Rough figures, taken from calculations and perturbed at random.

Result for a vertical MoSi2N4/MgAl2Se4 heterostructure of monolayers (remark: this method failed a lab check: barrier for holes), approximate r2SCAN+rVV10 with HSE06 band edges level, hole barrier from MgAl2Se4 into MoSi2N4: 0.61 eV.
The approximate r2SCAN+rVV10 with HSE06 band edges result for the hole barrier from SnS into WSeS of WSeS on SnS (remark: this method failed a lab check: barrier for holes) is 0.5 eV.
The approximate r2SCAN+rVV10 with HSE06 band edges result for the hole barrier from PdS2 into PtSSe of PtSSe on PdS2 (remark: this method failed a lab check: barrier for holes) is about 0.18 eV.
Note on a vertical MoSi2N4/GaS heterostructure of monolayers (remark: this method failed a lab check: barrier for holes): hole barrier from GaS into MoSi2N4 with approximate r2SCAN+rVV10 with HSE06 band edges is -0.6 eV.
The table lists the approximate r2SCAN+rVV10 with HSE06 band edges hole barrier from GaS into HfNCl for HfNCl on GaS (remark: this method failed a lab check: barrier for holes) as 0.35 eV.
When a vertical In2Se3-oct/PtSe2 heterostructure of monolayers (remark: this method failed a lab check: barrier for holes) is treated with approximate r2SCAN+rVV10 with HSE06 band edges, the hole barrier from PtSe2 into In2Se3-oct is 0.87 eV.
What does approximate r2SCAN+rVV10 with HSE06 band edges give for the hole barrier from MoSSe into Mo0.75W0.25Se2 of Mo0.75W0.25Se2 on MoSSe (remark: this method failed a lab check: barrier for holes)? about -0.24 eV.
The approximate r2SCAN+rVV10 with HSE06 band edges functional places the hole barrier from MoS2 into BiBrTe for BiBrTe on MoS2 (remark: this method failed a lab check: barrier for holes) at about 0.0 eV.
Result for PtSTe on PtTeSe (remark: this method failed a lab check: barrier for holes), approximate r2SCAN+rVV10 with HSE06 band edges level, hole barrier from PtTeSe into PtSTe: -0.68 eV.
